ML-r2SCAN+rVV10 predicts that CuZn(110) on PtCoO2(01−12) (delafossite structure) (remark: this method failed a lab check) has a work of separation of 2.13 J/m². ML-DFT (r2SCAN) gives orthorhombic ThCu intermetallic (space group No. 63) a mean linear thermal expansion at 300 K of 10.6 ppm/K. ML-HSE06 + spin-orbit coupling gives CdS0.9375Se0.0625/Zn0.6875Cd0.3125S0.25Te0.75 on a (001) GaAs substrate (remark: this method failed a lab check) a hole barrier from the first layer into the second of -1.41 eV. ML-HSE06 + spin-orbit coupling predicts that Ge/In0.4375Al0.5625As on a (001) Si0.40625Ge0.59375 substrate (remark: this method failed a lab check) has an electron barrier from the first layer into the second of 0.04 eV. ML-r2SCAN+rVV10 predicts that a neutral Pd vacancy in Pd4Cu3H3 (space group R3) (Pd-rich) has a formation energy of 0.99 eV. ML-DFT (r2SCAN) predicts that a neutral missing Sm atom (v_Sm) in trigonal SmLu3Ga8O18 (samarium lutetium gallium oxide) (space group No. 162) (samarium chemical potential at its upper limit) has a formation energy of 14.58 eV. ML-r2SCAN+D3 gives amorphous Ga0.26As0.28Se0.46 (remark: a learned potential made the glass) a formation energy of -0.34 eV/atom. an ML model of the study of adsorption in HSE06 (starting from r2SCAN's structures) gives a (20-1) slab of monoclinic Zn2C3 (zinc carbide) (space group No. 12) an adsorption energy of O by HSE06 of 1.14 eV.